C16H13IN2S(-241) slab (P-1, No. 2) | an ML model of the study of adsorption in HSE06+D4 (starting from r2SCAN's structures) | adsorption energy of CO by HSE06+D4 -0.28 eV
K6Ag4O5 (P2221) | ML-DFT-HSE06 | estimated band gap 2.71 eV